None of the values below was calculated or measured; each is a machine-learned estimate of what the named method would yield. Some random noise has been added.

Evaluating the dopant segregation energy (best interface site relative to the semiconductor interior, negative if the interface is preferred) for Ta at an interstitial site at the interface between Ir2Si and Si(111) (remark: an idealized interface) with ML-estimated r2SCAN gives -3.2 eV.
The pair binding energy for N occupying one O site directly beside Cl occupying one O site in bixbyite Y2O3 (remark: all defects neutral), according to ML-estimated HSE06, is about 4.33 eV.
For the defect-defect binding energy of an interstitial Zr atom directly beside Pd at an interstitial site in hexagonal La2O3 (remark: all defects neutral), ML-estimated HSE06 yields 1.2 eV.
ML-estimated HSE06 | the Ni_i defect trapped by a cluster of four Sn substituted next to a vacancy in silicon | sequential binding energy (energy with which the preformed neutral cluster holds one further neutral interstitial) | 0.9 eV
This section concerns one Pd atom in an interstitial position at the interface between Cu and Si(110) (remark: an idealized interface), whose best-site segregation energy in ML-estimated r2SCAN is -1.22 eV.
Method: ML-estimated r2SCAN; property: interface segregation energy (referenced to the dopant inside the semiconductor, negative if the best interface site attracts it); structure: the amorphous SiO1.22N0.52/Si(001) interface with substitutional Al (remark: an idealized interface; a learned potential made the glass); value: -0.61 eV.
Here the segregation energy per atom (most stable interface position minus a position inside the semiconductor) for the Be (hcp)/SiGe(001) interface with substitutional N on the Si site (remark: an idealized interface) is given by ML-estimated r2SCAN as -2.31 eV.
For a single vacancy and substitutional Sb on the C site on neighbouring sites in diamond, the defect-pair binding energy (all species neutral, positive for attraction) expected from ML-estimated HSE06 is 10.4 eV.
Note that the ML-estimated r2SCAN segregation energy (final minus initial energy as the dopant leaves the semiconductor interior for the best interface site) for the amorphous Ta0.6Si0.4O2.3/Si(001) interface with an interstitial Pt atom (remark: an idealized interface; a learned potential made the glass) is -0.69 eV.
According to ML-estimated r2SCAN, the solute segregation energy (energy with the dopant at its preferred interface site less that with it in the semiconductor) for the Y/Si(111) heterointerface hosting B at a site normally held by Si (remark: an idealized interface) equals -1.1 eV.
